compound & space group & functional & remark & result \\
\hline
(301) tetragonal MoSn$_{2}$ surface & #139 & ML-GGA-PBEsol & - & work function φ 4.31 eV \\
P3121 Te(10-10) on Pnnm OsP2(101) & - & ML-r2SCAN+rVV10 with HSE06 band edges & - & VBO (Te − OsP$_{2}$) 0.42 eV \\
Cr (110)/Y$_{2}$SiO$_{5}$ (−111) & - & ML-r2SCAN+rVV10 & this method failed a lab check & interfacial cleavage energy 1.55 J m⁻² \\
(001) orthorhombic SnPSe surface & #52 & ML-r2SCAN+rVV10 & - & VBM depth below vacuum 5.91 eV \\
cubic NaCl (110)/rhombohedral BaTiO$_{3}$ (11-20) & - & ML-r2SCAN+rVV10 & this method failed a lab check & work of separation (WoS) 0.94 J m⁻² \\
hexagonal Bi$_{4}$TiC$_{2}$S & #187 & ML-r²SCAN & - & E$_{f}$ -0.23 eV/atom \\
orthorhombic Mg$_{6}$AlIn & #38 & ML-r²SCAN & - & predicted electronic band gap 0.00 eV \\
monoclinic Ca$_{4}$ZnIn & #15 & ML-r2SCAN, from the Fermi surface & - & ⟨ω$_{p}$⟩ 2.60 eV \\